Properties predicted by machine learning for materials that may not exist (not calculations):

We ran ML-r2SCAN+rVV10 with HSE06 band edges on a monoclinic gallium oxide (100)/tetragonal copper gallium diselenide (110) junction and found that its VBM of Ga<sub>2</sub>O<sub>3</sub> relative to CuGaSe<sub>2</sub> is -2.74 eV.

When Pnma Tl2BeF4(001) on I41/amd CaCrO4(100) is calculated with ML-r2SCAN+rVV10 with HSE06 band edges, the VBM of Tl<sub>2</sub>BeF<sub>4</sub> relative to CaCrO<sub>4</sub> is 0.91 eV.

We ran ML-r2SCAN+rVV10 with HSE06 band edges on a rhombohedral Ga<sub>7</sub>Te<sub>10</sub>(01-12)/tetragonal Ca<sub>2</sub>ZnN<sub>2</sub>(001) junction and found that its VBM of Ga<sub>7</sub>Te<sub>10</sub> relative to Ca<sub>2</sub>ZnN<sub>2</sub> is -0.43 eV.

When a tetragonal AlGaAs<sub>2</sub>(100) [zincblende (110)]/orthorhombic Cs<sub>2</sub>Se<sub>3</sub>(010) junction is calculated with ML-r2SCAN+rVV10 with HSE06 band edges, the VBM of AlGaAs<sub>2</sub> relative to Cs<sub>2</sub>Se<sub>3</sub> is -0.02 eV.

We ran ML-r2SCAN+rVV10 with HSE06 band edges on a cubic lead sulfide (100)/cubic ceria(110) junction and found that its VBM of PbS relative to CeO<sub>2</sub> is 2.61 eV.

When a cubic rubidium calcium fluoride (100)/cubic lithium chloride (100) junction is calculated with ML-r2SCAN+rVV10 with HSE06 band edges, the VBM of RbCaF<sub>3</sub> relative to LiCl is -2.21 eV.

When a cubic NbRuSb(100)/hexagonal zinc sulfide (10-10) [4H polytype] junction is calculated with ML-r2SCAN+rVV10 with HSE06 band edges, the VBM of NbRuSb relative to ZnS is 1.54 eV.

When Fm-3m NaBr(100) on P42/mnm TiO2(110), fit 3 is calculated with ML-r2SCAN+rVV10 with HSE06 band edges, the VBM of NaBr relative to TiO<sub>2</sub> is 0.88 eV.